{"compound": "Pd2ZrAl", "space_group": "No. 139", "system": "(112) slab", "method": "an ML model of the study of adsorption in HSE06+D4 (starting from r²SCAN's structures)", "S adsorption energy (HSE06+D4) [eV]": -2.7}